A fitted model's guesses for real and hypothetical materials.

- Zn$_{2}$CdMgTe$_{4}$ [I$\bar{4}$2m], substitutional silicon on the tellurium site, in the growth limit that most favours this defect: ML-r²SCAN+rVV10 with HSE06 band edges (remark: further charges may be stable) formation energy with the Fermi level at midgap 2.31 eV
- BiScB$_{2}$O$_{6}$ [R$\bar{3}$], substitutional iron on the scandium site, in the growth limit that most favours this defect: ML-r²SCAN with HSE06 band edges (remark: further charges may be stable) formation energy with the Fermi level at midgap 0.15 eV
- Al$_{3}$GaO$_{6}$ [R$\bar{3}$], lithium interstitial: an ML model of the study of a defect (r²SCAN, against HSE06's band edges, with one trapped carrier's self-interaction removed) (remark: further charges may be stable) defect formation energy at mid-gap under the most favorable growth conditions 1.76 eV
- Sc$_{2}$SrO$_{4}$ [C2/m], oxygen self-interstitial, in the growth limit that most favours this defect: ML-r²SCAN+rVV10 with HSE06 band edges (remark: further charges may be stable) formation energy with the Fermi level at midgap 1.38 eV
- Mg$_{3}$CaTe$_{4}$ [P$\bar{3}$m1], substitutional manganese on the calcium site, in the growth limit that most favours this defect: ML-r²SCAN+rVV10 with HSE06 band edges (remark: further charges may be stable) formation energy with the Fermi level at midgap 0.00 eV
- Ti$_{2}$Tb$_{2}$O$_{5}$S$_{2}$ [I4/mmm], substitutional nitrogen on the oxygen site, in the growth limit that most favours this defect: ML-r²SCAN with HSE06 band edges (remark: further charges may be stable) formation energy with the Fermi level at midgap 1.26 eV
- CrRbTe$_{2}$ [R$\bar{3}$m], vacancy on the chromium sublattice, in the growth limit that most favours this defect: ML-r²SCAN+rVV10 with HSE06 band edges (remark: further charges may be stable) formation energy with the Fermi level at midgap 1.40 eV
- Ti$_{3}$Pb$_{2}$O$_{8}$ [C2/m], substitutional indium on the titanium site, in the growth limit that most favours this defect: ML-r²SCAN+rVV10 with HSE06 band edges (remark: further charges may be stable) formation energy with the Fermi level at midgap -0.14 eV